Surrogate-model predictions

Calculations on the C_O-Sr_Ga pair in β-Ga2O3 with ML-HSE06 yield a charge-conserving binding energy for C_O(0) + Sr_Ga(-1) → C_O–Sr_Ga(-1) of -0.59 eV.
With ML-predicted HSE06, we obtain for a complex of Ag in place of one Si atom and substitutional Se on the Si sublattice in silicon a binding energy with pair and constituents neutral of 2.24 eV.
Calculations on Sn in place of one Al atom beside a C_Al substitution in α-Al2O3 with ML-estimated HSE06 yield a complex binding energy, C_Al(-3) + Sn_Al(-1) → C_Al–Sn_Al(-4) of 1.8 eV.
With ML-predicted HSE06, we obtain for Li at a site normally held by Hf and one Al atom in place of a host Hf atom side by side in monoclinic HfO2 a binding energy (positive if they attract) (Al_Hf(-1) + Li_Hf(-1) → Al_Hf–Li_Hf(-2)) of 0.87 eV.
With estimated HSE06, we obtain for the Cr_i defect in the first coordination shell of the C interstitial in wurtzite GaN a binding energy (positive if they attract) (between neutral defects) of 2 eV.
Calculations on Te on C's site next to interstitial O in 4H-SiC in P63mc with ML-predicted HSE06 yield a neutral-state association energy of 2.1 eV.
With surrogate HSE06, we obtain for the N_i-Na_i pair in alpha-quartz SiO2 in P3221 a fixed-charge binding energy for N_i(+2) + Na_i(+1) → N_i–Na_i(+3) of -1.6 eV.
Calculations on the K interstitial with S occupying one O site as its nearest neighbour in wurtzite ZnO in P63mc with surrogate HSE06 yield a binding energy for E_F pinned at the valence band's top of -0.07 eV.